ML-RPBE gives NiCuSe₂(112̄0) surface (space group No. 156) an energy of adsorption of OH (GGA-RPBE) of 0.8 eV.
ML-r2SCAN+rVV10 gives Tl(0001) in contact with ReO₃(110) (remark: this method failed a lab check) a work of separation W_sep of 0.7 J/m2.